Properties predicted by machine learning for materials that may not exist (not first-principles results)

With ML-r2SCAN with HSE06 band edges, we obtain for the HfW₂/gallium nitride (0001̄) interface (remark: this method failed a lab check) a Schottky barrier height for electrons of 0.5 eV. With ML-r2SCAN, we obtain for a-Ge₂₆Si₆₈As₆ (at.%) (remark: a learned potential made the glass) a zero-frequency dielectric constant of 16. With ML-HSE06+SOC, we obtain for the interface of Ga₀.₀₆₂₅In₀.₉₃₇₅As with In₀.₁₈₇₅Al₀.₈₁₂₅As₀.₈₁₂₅Sb₀.₁₈₇₅, strained to InAs (001) (remark: this method failed a lab check) an electron barrier from In₀.₉₃₇₅Ga₀.₀₆₂₅As into In₀.₁₈₇₅Al₀.₈₁₂₅As₀.₈₁₂₅Sb₀.₁₈₇₅ of 1.0 eV. With ML-r2SCAN+rVV10, we obtain for P₁₂H₁₀FNO in P1̄ a ΔHf of -0.3 eV atom⁻¹.